Estimates for ideal, clean interfaces

| compound | method | remark | result |
|---|---|---|---|
| YNi₂(110) with a Co₂Si(100) overlayer | ML-r²SCAN+rVV10 | - | work of separation per unit area 4.59 J/m^2 |
| Ag(001) on Ta2O5(100) (B-type pentoxide structure) | ML-r²SCAN+rVV10 | this method failed a lab check: a work of adhesion's change between two substrates | interface separation energy 0.74 J/m^2 |
| NbRuSb(110) with a Ba₃SnO(110) overlayer | ML-r²SCAN+rVV10 | this method failed a lab check: work of separation | work of separation per unit area 1.26 J/m^2 |
| Pt₂Ge₃(100) with a Ti₂InN(0001) overlayer | ML-r²SCAN+rVV10 | - | work of separation per unit area 4.34 J/m^2 |
| cubic ZnS(100) with a NbTe₂(101̄) overlayer | ML-r²SCAN+rVV10 | this method failed a lab check: work of separation | work of separation per unit area 0.35 J/m^2 |
| ZnIn₂Se₄(100) with a tetragonal YSi₂(001) overlayer | ML-r²SCAN+rVV10 | this method failed a lab check: work of separation | work of separation per unit area 0.71 J/m^2 |
| NbSb₂(101̄) with a Fe(110) overlayer | ML-r²SCAN+rVV10 | - | work of separation per unit area 2.4 J/m^2 |
| AgAlSe₂(101) with a TaN(101̄1) (P6̄2m) overlayer | ML-r²SCAN+rVV10 | this method failed a lab check: work of separation | work of separation per unit area 1.47 J/m^2 |
| SiO₂(100) (P4₁2₁2) with a rhombohedral GeTe(112̄0) overlayer | ML-r²SCAN+rVV10 | - | work of separation per unit area 1.42 J/m^2 |
| Pd₃Te₂(010) with a LaRu₂(100) overlayer | ML-r²SCAN+rVV10 | - | work of separation per unit area 2.91 J/m^2 |
| Te(101̄0) with a Ga₄GeO₈(001) overlayer | ML-r²SCAN+rVV10 | - | work of separation per unit area 0.36 J/m^2 |
| rhombohedral MoS₂(0001) with a LaOF(101) overlayer | ML-r²SCAN+rVV10 | - | work of separation per unit area 0.4 J/m^2 |